Estimates for ideal, clean interfaces

## titanium disilicide (111) [Fddd] on top of ScPd3 (110)
ML-r²SCAN+rVV10 results
work of separation: 3.75 J/m²